Machine-learning estimates, not calculations

1. o-hafnium(IV) oxide [Pca21, #29], Nb-Ag pair (Nb(Hf)–Ag(Hf)): estimated HSE06 hybrid DFT (remark: shallow levels aren't counted) (-3/-4) charge transition level below the CBM 1.06 eV
2. GaAs (gallium monoarsenide), vacancy-As pair (V(Ga)–As(Ga)): ML-HSE06 hybrid DFT (remark: shallow levels aren't counted) (-1/-2) charge transition level below the CBM 0.16 eV
3. HfSiO4 (hafnium(IV) silicate) [I41/amd, #141], P-Na pair (P(O)–Na(Hf)): estimated HSE06 hybrid DFT (remark: shallow levels aren't counted) (+1/0) charge transition level below the CBM 4.95 eV